Estimates, from a fitted model

For each compound: ML-estimated fundamental gap [electron volts]; ML-estimated formation enthalpy [eV/atom]; ML-estimated shear modulus [GPa]
Ba0.05Ag2Pb0.95O2 | 2.11 -0.62 16
RbTlZrSe3 | 1.24 -1.28 15
SrYAgS3 | 2.73 -1.86 31
La5Fe2Co2GeI13 | 1.46 -1.26 11
Cs2ReH9 | 5.07 -0.24 6.1
NiTl3Se0.4S3.6 | 0.98 -0.32 12
MgF3 | 4.67 -3.01 36
Hg2Na2S3 | 2.44 -0.70 12
Ag3FS | 1.26 -0.51 15
LiSc(ClO3)4 | 6.62 -0.70 13
Ba1.6Hg0.4Cu2ZrS5 | 1.54 -1.49 30
K3YSi2N7 | 3.52 -0.87 33
EuHfS3 | 1.22 -2.09 38
Ca2AlB5Pb2O13 | 4.11 -2.65 45
Ag0.3BiK0.7S0.6Se0.8Te0.6 | 0.68 -0.61 16
AgInSe1.82O0.18 | 1.27 -0.50 14
Al0.11SbGa0.89 | 0.85 -0.23 33
BaYbAsO | 1.15 -2.34 31
Na1.96Sn0.04Zn2S3 | 3.31 -1.11 19
PrHoO3 | 5.28 -3.83 72
PbI4 | 1.64 -0.32 5.6
Y2MgO6 | 5.10 -2.92 65
CeNa2Ga0.06As1.94 | 0.82 -0.97 23
Cu0.24Al0.9Se2.76 | 1.49 -0.68 13
Tl2CdSiSn2Te7 | 0.83 -0.29 10
BaCuGeH2O5 | 2.97 -1.79 29
Ga0.02In0.98P | 1.40 -0.35 34
K3TlF5.76Cl0.24 | 4.75 -2.58 13
MgSe0.89O0.11 | 4.32 -1.63 42
Ge2.8Si0.2Bi3O10.5 | 3.72 -1.68 37
GeNCl (P4/nmm, No. 129) | 4.10 -0.55 26
Hg2MnS3 | 1.79 -0.51 17